# Properties predicted by machine learning for known or invented materials

Formula  Space group  Theory  Mean acoustic wave velocity [km s⁻¹]
TlH9C5SeO6  Iba2  ML-r2SCAN+rVV10  1.72